| Compound | Theory | VBO (LaOF relative to CuBS2) [eV] |
|---|---|---|
| LaOF(100) (P4/nmm) on top of CuBS2(110) (I-42d) | ML-r²SCAN+rVV10 with HSE06 band edges | -0.20 |